Output of a DFT surrogate for known or invented materials.

Task: estimate the ML-r2SCAN meta-GGA result for Sc3RhZn in C2/m.
Answer: ΔHf -0.54 eV per atom

Task: estimate the ML-r2SCAN+rVV10 result for TlScSe4 in P4/nbm.
Answer: ΔHf -0.94 eV per atom

Task: estimate the ML-r2SCAN meta-GGA result for monoclinic Ca3B2Si2 in C2/m, monoclinic.
Answer: ΔHf -0.39 eV per atom

Q: What does ML-r2SCAN meta-GGA give for trigonal Y10Sc5Ag5Sn3As2 in P-3, trigonal?
A: The ΔHf is -0.66 eV per atom.